Estimated by a model fitted to DFT

- Pnnm PtGe2(101) on Pnma YCuS2(100): ML-r2SCAN+rVV10 (remark: this method failed a lab check: work of separation) W_sep 0.8 J m⁻²
- Pd(001)/TaB(101) stack: ML-r2SCAN+rVV10 (remark: this method has passed no lab check, and failed one on pairs that react) W_sep 4.2 J m⁻²